Estimates, from a fitted model

# ML-estimated band gap [electron-volts]; ML-estimated mean atomic volume [Å³ per atom]; ML-estimated enthalpy of formation from the elements [eV/atom]; ML-estimated Young's modulus [GPa]; ML-estimated static dielectric constant ε_s
AgInRb$_{2}$Br$_{6}$ is 2.4, 32.9, -1.4, 25, 9.3
BiZrSbO$_{6}$ is 3.2, 13.64, -2.3, 170, 36.4
Ce$_{0.98}$Y$_{0.02}$O$_{2}$ is 3.2, 13.24, -3.8, 220, 23.7
CaGeN2 is 3.7, 13.22, -0.8, 160, 14.6
K$_{2}$La$_{2}$Sb$_{2}$S$_{8.7}$O$_{0.3}$ is 2.3, 26.6, -1.3, 37, 15.1
ZnHg7O8 is 2.2, 15.64, -0.61, 44, 10.4
Rb$_{1.56}$Ni$_{0.29}$Ti$_{7.71}$O$_{16}$ is 2.9, 12.45, -3.2, 170, 31.7
BaBrCl is 6.9, 31.3, -2.8, 36, 8.0
Sr2BaTeO6 is 4.1, 15.46, -2.6, 120, 14.4
Sr$_{0.25}$Ba$_{0.75}$ClBr is 6.6, 30.8, -2.8, 36, 8.5
MoZnHg$_{2}$O$_{6}$ is 3.1, 14.35, -1.4, 61, 12.7
BiLiSe$_{2}$ is 0.21, 24.1, -0.73, 52, 85
Tl$_{0.82}$Cs$_{1.18}$TeI$_{6}$ is 1.5, 44.1, -0.66, 15, 10.1
Ir$_{0.5684}$Ru$_{0.0116}$Rh$_{0.36}$Se$_{2}$ is 0.65, 18.86, -0.43, 110, 18.9
Sn0.08Ge0.92Te is 0.63, 27.7, -0.21, 50, 101
Ca0.95Sr0.05As2O6 [P21] is 5.1, 11.63, -2.0, 170, 9.4
Ba$_{1.724}$H$_{2.447}$Cl$_{0.8}$F$_{0.2}$ is 3.3, 20.7, -1.4, 48, 9.8
Cr0.87Ti0.13O2 is 0.8, 9.74, -2.3, 250, 21.7
NaLiCuSi4O10 is 3.7, 12.11, -2.7, 80, 6.1
Mn$_{2}$Te$_{2}$O$_{7}$ [P$\bar{1}$, #2] is 2.7, 12.70, -1.5, 120, 14.3
CdY3AlS7 [P63] is 2.9, 21.6, -1.9, 80, 14.1
CsYZnSe$_{2.85}$S$_{0.15}$ is 2.5, 29.6, -1.6, 42, 11.5
Co$_{2}$DyO$_{5}$ is 1.0, 10.84, -2.1, 200, 14.3
Cu$_{3}$P$_{2}$S$_{7}$ is 2.2, 19.83, -0.33, 52, 8.8